# Learned estimates of DFT results (not first-principles results)

Q: What does ML-r²SCAN give for ThCo2Ti6 (space group P-3m1)?
A: The max. plasma freq. is 2.91 eV.

Q: What does ML-r2SCAN+rVV10 give for Sr4CoTe2 (space group I4/mmm)?
A: The max. plasma freq. is 1.34 eV.

Q: What does ML-r²SCAN give for monoclinic Sr₃UGe₂Au₁₁ (space group C2/m)?
A: The max. plasma freq. is 3.58 eV.

Q: What does ML-r²SCAN give for orthorhombic Mg₂Zn₂Sn (space group Immm)?
A: The max. plasma freq. is 8.36 eV.

Q: What does ML-r²SCAN give for tetragonal LaNbSn (space group P4/nmm)?
A: The max. plasma freq. is 3.36 eV.

Q: What does ML-r2SCAN+rVV10 give for orthorhombic Ti₁₅Ni₆B₆Sb₆N₂ (space group Ima2)?
A: The max. plasma freq. is 2.31 eV.

Q: What does ML-r²SCAN give for monoclinic Zr₄Al₉Cu₄Rh₂ (space group P2)?
A: The max. plasma freq. is 3.07 eV.

Task: estimate the ML-r²SCAN result for hexagonal Ag₂Zn₃Si (space group P6₃/mmc).
Answer: max. plasma freq. 6.54 eV